A fitted model's guesses for possibly hypothetical materials (not calculations).

When CeRb₄O₄ [No. 2] is calculated with ML-DFT-HSE06, the predicted VBM–CBM gap is 3.53 eV.

When Cd3Zn2OSe4 [Imm2] is calculated with ML-DD-r2SCANH with spin-orbit coupling, the predicted VBM–CBM gap is 1.66 eV.

We ran ML-DFT-HSE06 on Rb₂SbTe₃WAu₅ [No. 148] and found that its predicted VBM–CBM gap is 0.76 eV.

When Tm₂SrS₄ [No. 62] is calculated with ML-HSE06 with spin-orbit coupling (remark: 4f levels left out), the predicted VBM–CBM gap is 2.61 eV.

When Ta₂NaKO₆ [No. 15] is calculated with ML-DD-r2SCANH with spin-orbit coupling, the predicted VBM–CBM gap is 7.51 eV.

We ran ML-DFT-HSE06 on C11H18O3S2 [C2] and found that its predicted VBM–CBM gap is 5.09 eV.

When Sr₂LaCd₂Ge₂O₁₂P [No. 73] is calculated with ML-DFT-HSE06, the predicted VBM–CBM gap is 4.20 eV.

When ReAs2RhSe2 [Cm] is calculated with ML-DFT-HSE06, the predicted VBM–CBM gap is 0.70 eV.

When Cr₂Zn₅La₅Sb₃Cl₅ [No. 156] is calculated with ML-DFT-HSE06, the predicted VBM–CBM gap is 0.00 eV.

We ran ML-DFT-HSE06 on CsAsO₂F₂ [No. 15] and found that its predicted VBM–CBM gap is 5.99 eV.

When GaMg₃₁AsS₃₁ [No. 160] is calculated with ML-HSEsol, the predicted VBM–CBM gap is 2.42 eV.

We ran ML-DFT-HSE06 on ZrPrO₂N [No. 31] (remark: 4f levels left out) and found that its predicted VBM–CBM gap is 3.52 eV.

We ran ML-DFT-HSE06 on LaCaLiI₆ [No. 143] and found that its predicted VBM–CBM gap is 4.08 eV.

When Ag₂Tl₂TeSe [No. 129] is calculated with ML-DFT-HSE06, the predicted VBM–CBM gap is 0.66 eV.

When Al₈HfC₇ [No. 166] is calculated with ML-GW (G0W0@HSE06), the predicted VBM–CBM gap is 0.72 eV.

We ran ML-DFT-HSE06 on C₁₆H₁₃Al₃O₅ [No. 4] and found that its predicted VBM–CBM gap is 4.18 eV.

We ran ML-HSE06+D3 on Sn₂Y₂Ca₃CS₈ [No. 55] and found that its predicted VBM–CBM gap is 1.28 eV.

When NiYbF₆ [No. 148] is calculated with ML-DFT-HSE06, the predicted VBM–CBM gap is 3.11 eV.

We ran ML-DFT-HSE06 on TiCaTeO₆ [No. 163] and found that its predicted VBM–CBM gap is 4.41 eV.

When Sr6TiO8 [Fm-3m] is calculated with ML-DFT-HSE06, the predicted VBM–CBM gap is 4.64 eV.

When BiCrO3 [C2/c] is calculated with ML-DFT-HSE06, the predicted VBM–CBM gap is 3.11 eV.

We ran ML-DFT-HSE06 on Si₂₄H₂₀Zr₆O₂ [No. 2] and found that its predicted VBM–CBM gap is 1.10 eV.

When Cr₄O₃F₅ [No. 63] is calculated with ML-DFT-HSE06, the predicted VBM–CBM gap is 1.67 eV.

We ran ML-DFT-HSE06 on ZnKCl₃ [No. 221] and found that its predicted VBM–CBM gap is 3.39 eV.

We ran ML-DFT-HSE06 on Ir₂Fe₂GaIn [No. 107] and found that its predicted VBM–CBM gap is 0.00 eV.

We ran ML-DFT-HSE06 on RuAl₁₅O₂₄ [No. 5] and found that its predicted VBM–CBM gap is 2.65 eV.

We ran ML-DFT-HSE06 on ScCsAs₂SeS₆ [No. 7] and found that its predicted VBM–CBM gap is 2.53 eV.

When MgSc₂S₃ [No. 139] is calculated with ML-DFT-HSE06, the predicted VBM–CBM gap is 0.00 eV.

When MgBaGe₂O₆ [No. 123] is calculated with ML-DFT-HSE06, the predicted VBM–CBM gap is 2.59 eV.

We ran ML-DFT-HSE06 on Ta2NiMgSe4 [Cmcm] and found that its predicted VBM–CBM gap is 0.00 eV.

We ran ML-DFT-HSE06 on VMnLiSr₃O₁₁ [No. 63] and found that its predicted VBM–CBM gap is 2.52 eV.

We ran ML-DFT-HSE06 on Ge2B2O7 [C2/m] and found that its predicted VBM–CBM gap is 5.10 eV.